Machine-learning estimates for known or invented materials:

crystal  theory  remark  work of separation [J/m²]
RhSe in bilayer form  ML-r²SCAN+rVV10  this method failed a lab check  0.541